Machine-learning estimates, not calculations

P-43m Cu3VSe4(110) on Pa-3 PtP2(100) / ML-predicted r2SCAN+rVV10 / W_sep: 0.95 J/m²
MgPd(111) on top of V3B4(110) / ML-predicted r2SCAN+rVV10 / W_sep: 3.06 J/m²
LuMg(100) on top of CaGeN2(110) / ML-predicted r2SCAN+rVV10 (remark: this method failed a lab check: work of separation) / W_sep: 3.3 J/m²
Ca(100) on top of PtP2(100) / ML-predicted r2SCAN+rVV10 (remark: this method failed a lab check: work of separation) / W_sep: 2.63 J/m²
Tl(10-10) on top of LiPb(10-11) / ML-predicted r2SCAN+rVV10 / W_sep: 0.92 J/m²